# Estimates from a network trained on simulations for materials that may not exist (not first-principles results)

## Co₉ZnGa₂ [P4/mmm, No. 123]
ML-DFT-r2SCAN results
shear modulus of elasticity: 67 GPa

## BaPtSbO₆ [P4/mmm, No. 123]
ML-DFT-r2SCAN results
remark: without LO-TO splitting
highest optical phonon frequency at Γ: 703 cm-1

## Cs₂Zn₃Te₄ [Ibam, No. 72]
ML-r2SCANh results
ε∞: 5.3

## NaBaB₃O₆ [C222₁, No. 20]
ML-DFT-r2SCAN results
mh: 3 mₑ